formula  functional  remark  work of separation W$_{sep}$ [J/m2]
cubic TaN(100) on rhombohedral KPrO$_{2}$(0001)  ML-r2SCAN+rVV10  this method failed a lab check  0.30
I-42m V3S(110) on Cmcm ScGe2(010)  ML-r2SCAN+rVV10  this method failed a lab check  3.31
P21/c ZnAs2(100) on P3221 SiO2(10-10)  ML-r2SCAN+rVV10  this method failed a lab check  1.36
hexagonal Pd$_{2}$Si(0001) on cubic CsF(100)  ML-r2SCAN+rVV10  this method failed a lab check  0.56
tetragonal Ca$_{4}$Sb$_{2}$O(001) on fcc Ag(100), fit 3  ML-r2SCAN+rVV10  this method failed a lab check  1.17
monoclinic Cu$_{2}$GeS$_{3}$(010) on orthorhombic PtSi(011)  ML-r2SCAN+rVV10  this method failed a lab check  1.42
rhombohedral Ba$_{3}$Nb$_{2}$O$_{8}$(01$\bar{1}$2) on orthorhombic Te$_{2}$SO$_{7}$(010)  ML-r2SCAN+rVV10  this method failed a lab check  0.38
Pnnm Bi2O2S(021) on C2/c BiVO4(010)  ML-r2SCAN+rVV10  this method failed a lab check  0.55
cubic TiIr$_{3}$(100) on rhombohedral MgTiO$_{3}$(0001)  ML-r2SCAN+rVV10  this method failed a lab check  1.66
hexagonal Zn(0001) on orthorhombic Ag$_{3}$Sn(100)  ML-r2SCAN+rVV10  this method failed a lab check  1.33
hexagonal Hf$_{5}$Si$_{3}$(0001) on β-PbF$_{2}$(110), fit 2  ML-r2SCAN+rVV10  this method failed a lab check  2.65
tetragonal AgGaSe$_{2}$(101) on tetragonal KN$_{3}$(001)  ML-r2SCAN+rVV10  this method failed a lab check  0.41